amorphous Ag0.04Si0.76Se0.2 by ML-r2SCAN+rVV10 (remark: a learned potential made the glass) -> E_form 0.07 eV atom⁻¹
amorphous Hf0.46Ti0.45Ta0.09O2.045 by ML-r2SCAN+rVV10 (remark: a learned potential made the glass) -> E_form -3.47 eV atom⁻¹
amorphous La0.48Hf0.43W0.09O1.85 by ML-r2SCAN+rVV10 (remark: a learned potential made the glass) -> E_form -3.60 eV atom⁻¹
amorphous Ge0.32As0.39Se0.29 by ML-r2SCAN+rVV10 (remark: a learned potential made the glass) -> E_form -0.01 eV atom⁻¹
amorphous Sb0.49Se0.34S0.17 by ML-r2SCAN+rVV10 (remark: a learned potential made the glass) -> E_form -0.13 eV atom⁻¹
amorphous Ti0.75Ta0.12Si0.13 by ML-DFT (r2SCAN) (remark: a learned potential made the glass) -> E_form -0.12 eV atom⁻¹
amorphous W89Zn11 oxide by ML-r2SCAN+rVV10 (remark: a learned potential made the glass) -> E_form -2.20 eV atom⁻¹
amorphous Ti0.57Al0.43O1.785 by ML-r2SCAN+rVV10 (remark: a learned potential made the glass) -> E_form -3.26 eV atom⁻¹
amorphous Ag0.24As0.44Se0.32 by ML-r2SCAN+rVV10 (remark: a learned potential made the glass) -> E_form 0.04 eV atom⁻¹
amorphous hafnium yttrium aluminum oxynitride (Y/(Hf+Y+Al) = 0.16, Al/(Hf+Y+Al) = 0.11, N/(N+O) = 0.09) by ML-r2SCAN+rVV10 (remark: a learned potential made the glass) -> E_form -3.51 eV atom⁻¹
amorphous Ti51As28Nb21 oxide by ML-r2SCAN+rVV10 (remark: a learned potential made the glass) -> E_form -2.69 eV atom⁻¹
amorphous Si75Ga25 oxide by ML-r2SCAN+rVV10 (remark: a learned potential made the glass) -> E_form -2.71 eV atom⁻¹
amorphous Nb0.89Bi0.11O2.39 by ML-r2SCAN+rVV10 (remark: a learned potential made the glass) -> E_form -2.73 eV atom⁻¹
amorphous Y0.7Zr0.18Hf0.07Ta0.05O1.675 by ML-r2SCAN+rVV10 (remark: a learned potential made the glass) -> E_form -3.77 eV atom⁻¹
amorphous Y0.11C0.19H0.7 (ρ = 1.864 g/cm³) by ML-r2SCAN+rVV10 (remark: a learned potential made the glass) -> E_form -0.38 eV atom⁻¹
amorphous silicon zirconium lanthanum oxynitride (Zr/(Si+Zr+La) = 0.3, La/(Si+Zr+La) = 0.27, N/(N+O) = 0.13) by ML-r2SCAN+rVV10 (remark: a learned potential made the glass) -> E_form -3.15 eV atom⁻¹
amorphous Al0.89Si0.05Nb0.06O1.58 by ML-r2SCAN+rVV10 (remark: a learned potential made the glass) -> E_form -3.18 eV atom⁻¹
amorphous zirconium hafnium oxynitride (Hf/(Zr+Hf) = 0.46, N/(N+O) = 0.27) by ML-r2SCAN+rVV10 (remark: a learned potential made the glass) -> E_form -3.11 eV atom⁻¹
amorphous Zn63In23Mg10Ga4 oxide by ML-r2SCAN+rVV10 (remark: a learned potential made the glass) -> E_form -1.73 eV atom⁻¹
amorphous Ga65Zn14La13As8 oxide by ML-r2SCAN+rVV10 (remark: a learned potential made the glass) -> E_form -2.18 eV atom⁻¹
amorphous Y0.75Co0.18W0.07 by ML-DFT (r2SCAN) (remark: a learned potential made the glass) -> E_form 0.14 eV atom⁻¹
amorphous Al83Bi9Zr8 oxide by ML-r2SCAN+rVV10 (remark: a learned potential made the glass) -> E_form -3.11 eV atom⁻¹
amorphous Ge58As39Te3 by ML-r2SCAN+rVV10 (remark: a learned potential made the glass) -> E_form 0.12 eV atom⁻¹
amorphous Ta74Co18Hf8 oxide by ML-r2SCAN+rVV10 (remark: a learned potential made the glass) -> E_form -2.96 eV atom⁻¹
amorphous Ba0.75Ca0.16Zr0.09O1.09 by ML-r2SCAN+rVV10 (remark: a learned potential made the glass) -> E_form -2.96 eV atom⁻¹
amorphous Ti72W10La9Ge9 oxide by ML-r2SCAN+rVV10 (remark: a learned potential made the glass) -> E_form -3.08 eV atom⁻¹
amorphous Ta0.41Sr0.35Zr0.24O1.855 by ML-r2SCAN+rVV10 (remark: a learned potential made the glass) -> E_form -3.33 eV atom⁻¹
amorphous Al0.47Ta0.31Zr0.22O1.92 by ML-r2SCAN+rVV10 (remark: a learned potential made the glass) -> E_form -3.24 eV atom⁻¹
amorphous In51Zn33Sn16 oxide by ML-r2SCAN+rVV10 (remark: a learned potential made the glass) -> E_form -1.71 eV atom⁻¹
amorphous Si0.65Sr0.16Al0.1Nb0.09O1.835 by ML-r2SCAN+rVV10 (remark: a learned potential made the glass) -> E_form -3.06 eV atom⁻¹
amorphous Si67In33 oxynitride with 31% N by ML-r2SCAN+rVV10 (remark: a learned potential made the glass) -> E_form -2.00 eV atom⁻¹
amorphous Zr0.65W0.35 by ML-DFT (r2SCAN) (remark: a learned potential made the glass) -> E_form 0.22 eV atom⁻¹